Rough figures, taken from calculations and perturbed at random.

Within the approximate DFT (r2SCAN) approximation, the diffusion activation energy for diffusion of the Re_Cu-V_Cu complex in fcc copper (remark: The lowest form has the vacancy as far from the guest as the definition allows, so they may repel, and be kept together only by the definition) takes the value 2.4 eV.
Within approximate DFT (r2SCAN), the diffusion activation energy for Al migration by the vacancy mechanism in Ta (Im-3m, bcc, on Ta's site, paired with a vacancy of Ta) comes to 3.2 eV.
For the diffusion activation energy for vacancy-mediated vanadium diffusion on the Cu sublattice in fcc copper, the approximate DFT (r2SCAN) value is about 1.8 eV.
According to approximate DFT (r2SCAN), the diffusion activation energy for diffusion of the Al_Nb-V_Nb complex in bcc columbium equals about 3.03 eV.
The approximate DFT (r2SCAN) value of the diffusion activation energy for diffusion of the Cu_Pt-V_Pt complex in fcc platinum is 2.32 eV.
Entry for diffusion of the Ag_Pt-V_Pt complex in fcc platinum: approximate DFT (r2SCAN) diffusion activation energy = about 1.62 eV.
If you need the diffusion activation energy for Cu migration by the vacancy mechanism in Ti (P63/mmc, hcp, on Ti's site, paired with a vacancy of Ti), approximate DFT (r2SCAN) gives about 2.93 eV.
The approximate DFT (r2SCAN) prediction for the diffusion activation energy of diffusion of the In_Ir-V_Ir complex in fcc iridium is 4.0 eV.
The value we adopt for the approximate DFT (r2SCAN) diffusion activation energy of Re migration by the vacancy mechanism in W (Im-3m, bcc, on W's site, paired with a vacancy of W) (remark: The final single points moved r2SCAN's barrier by +0.27 eV, so it depends on the k-points, or on which electronic state a run finds) is 4.82 eV.
Note on diffusion of the Ga_Rh-V_Rh complex in fcc elemental rhodium: diffusion activation energy with approximate DFT (r2SCAN) is 3.72 eV.
The approximate DFT (r2SCAN) prediction for the diffusion activation energy of diffusion of the Ag_Rh-V_Rh complex in fcc elemental rhodium is 3.2 eV.
In this work, the diffusion activation energy for diffusion of the Zn_Au-V_Au complex in fcc gold at the approximate DFT (r2SCAN) level is 0.70 eV.
The value we adopt for the approximate DFT (r2SCAN) diffusion activation energy of diffusion of the Zr_Au-V_Au complex in fcc gold is 1.2 eV.
Based on approximate DFT (r2SCAN), the diffusion activation energy for diffusion of the Nb_Ag-V_Ag complex in fcc metallic silver is estimated at about 1.55 eV.
